* LuZr6Ga2Te6 (space group R-3m): ML-r2SCAN+rVV10 (remark: probably metallic, and in good metals electrons carry most of the heat) amorphous limit of the lattice thermal conductivity 0.59 W/(m·K)
* Ba5Ti4Zn4Si6Ni2 (space group P1): ML-r2SCAN (remark: probably metallic, and in good metals electrons carry most of the heat) amorphous limit of the lattice thermal conductivity 0.64 W/(m·K)